Properties predicted by machine learning for known or invented materials:

Calculations on SnLa₂O₅(013) surface (No. 62) with ML-r²SCAN yield an ionisation energy of 5.73 eV.
With ML-r2SCAN+rVV10, we obtain for monolayer ZrNCl on a Hf(0001) electrode an unrelaxed work of adhesion of 1.07 J/m².
With ML-r²SCAN, we obtain for melt-quenched amorphous 78.5MgO–7.5Y₂O₃–14SiO₂ (mol%) (remark: a learned potential made the glass) a predicted gap with tail states of 3.78 eV.
With ML-r²SCAN, we obtain for NiAl(111) surface (No. 221) a S adsorption energy (r2SCAN) of -1.97 eV.
Calculations on Rb2SiF6 (P-3m1) with ML-HSE yield a high-frequency dielectric constant of 1.99.
Calculations on BaSnO3/Ba0.5Pb0.5SnO3 on K0.5Na0.5Nb0.5Sb0.5O3(001) with an ML model of a dielectric-dependent hybrid+SOC (remark: this method failed a lab check) yield a ΔE_c (second layer relative to the first layer) of 0.13 eV.
With ML-r2SCAN with HSE06 band edges, we obtain for a P-site vacancy (VP) in tetragonal rubidium dihydrogen phosphate (in the growth that favours it most) (remark: further charges may be stable) a midgap formation energy of 5.03 eV.
Calculations on LaBaO₂(101̄) surface (No. 10) with ML-r²SCAN yield a surface energy σ of 0.44 J/m².